Estimates for ideal, clean interfaces

film of lead (111) on B-type pentoxide-structured tantalum pentoxide (100) | ML-estimated r2SCAN+rVV10 (remark: this method failed a lab check: a work of adhesion's change between two substrates) | work of separation 0.41 J/m^2
C2/m CoGe(001) on Pnma BaI2(101) | ML-estimated r2SCAN+rVV10 (remark: this method failed a lab check: work of separation) | work of separation 0.83 J/m^2
Pm-3m LuPd(100) on I4/mmm NbPd3(001) | ML-estimated r2SCAN+rVV10 | work of separation 3.56 J/m^2
film of vanadium (110) on Ta-terminated CuAl2-structured ditantalum boride (001) | ML-estimated r2SCAN+rVV10 (remark: this method has passed no lab check, and failed one on pairs that react) | work of separation 5.01 J/m^2
hexagonal beryllium (0001)/cubic germanium (100) junction | ML-estimated r2SCAN+rVV10 (remark: this method failed a lab check: work of separation) | work of separation 2.02 J/m^2
cubic actinium (111)/cubic zinc selenide (110) junction | ML-estimated r2SCAN+rVV10 (remark: this method failed a lab check: work of separation) | work of separation 1.44 J/m^2
cubic YZn (100)/cubic potassium iodide (100) junction | ML-estimated r2SCAN+rVV10 (remark: this method failed a lab check: work of separation) | work of separation 0.37 J/m^2
I41/amd MoB(001) on I4/mcm TiSb2(101) | ML-estimated r2SCAN+rVV10 | work of separation 2.45 J/m^2
tetragonal iron platinum (101)/cubic VRh₃ (100) junction | ML-estimated r2SCAN+rVV10 | work of separation 4.79 J/m^2
Fm-3m HfN(100) on P63/mmc AuSn(10-11) | ML-estimated r2SCAN+rVV10 | work of separation 2.08 J/m^2
cubic iridium (111)/hexagonal cadmium selenide (112̄0) junction | ML-estimated r2SCAN+rVV10 (remark: this method failed a lab check: work of separation) | work of separation 1.55 J/m^2
cubic LaCd (100)/cubic potassium (111) junction | ML-estimated r2SCAN+rVV10 | work of separation 0.72 J/m^2
cubic nickel disilicide (111)/trigonal samarium oxysulfide (0001) junction | ML-estimated r2SCAN+rVV10 (remark: this method failed a lab check: work of separation) | work of separation 1.99 J/m^2
Fd-3m Fe3O4(110) on P213 PtAl(110) | ML-estimated r2SCAN+rVV10 | work of separation 1.94 J/m^2
Pmmn Cu3Ge(100) on P63/mmc Tc(0001) | ML-estimated r2SCAN+rVV10 | work of separation 4.3 J/m^2
Cmce CoGe2(110) on P63mc InN(11-20) | ML-estimated r2SCAN+rVV10 (remark: this method failed a lab check: work of separation) | work of separation 2.23 J/m^2
tetragonal iridium oxide (101)/orthorhombic indium phosphate (010) junction | ML-estimated r2SCAN+rVV10 (remark: this method failed a lab check: work of separation) | work of separation 0.93 J/m^2
cubic praseodymium hexaboride (111)/cubic thorium monophosphide (100) junction | ML-estimated r2SCAN+rVV10 | work of separation 1.4 J/m^2
Be(0001) on In2O3(01−12) (corundum structure) | ML-estimated r2SCAN+rVV10 (remark: this method failed a lab check: a work of adhesion's change between two substrates) | work of separation 2.02 J/m^2
F-43m ZnSe(111)A on I4/m Ga2Te5(100) | ML-estimated r2SCAN+rVV10 | work of separation 0.37 J/m^2
Pnma Ni3B(010) on Pnma PdSi(111) | ML-estimated r2SCAN+rVV10 | work of separation 4.67 J/m^2
cubic iron (100)/orthorhombic YGe (111) junction | ML-estimated r2SCAN+rVV10 | work of separation 3.27 J/m^2
P63/mmc Cr2AlC(10-10) on I41/a SrWO4(101) | ML-estimated r2SCAN+rVV10 (remark: this method failed a lab check: work of separation) | work of separation 0.84 J/m^2
P-3m1 ZrS2(0001) on P42/mnm MgF2(110) | ML-estimated r2SCAN+rVV10 | work of separation 0.24 J/m^2